# Neural-network predictions (not first-principles results)

With ML-r2SCAN+rVV10, we obtain for Cd3Se2S(190) surface (Cmc2_1) an IP of 6.10 eV. Calculations on TaNb3S6 (P6322) with ML-r2SCAN+rVV10 yield an effective mass of holes of 0.46 m₀. With an ML model of a dielectric-dependent hybrid + spin-orbit coupling, we obtain for KTa0.5Nb0.5O3/Sr0.5Pb0.5ZrO3 on BaZr0.5Sn0.5O3(001) (remark: this method failed a lab check) a valence-band offset (KTa0.5Nb0.5O3 minus Sr0.5Pb0.5ZrO3) of -0.51 eV. Calculations on Ba4PbSb3O12 (R-3) with ML-r2SCAN yield a heat of formation of -2.21 eV per atom.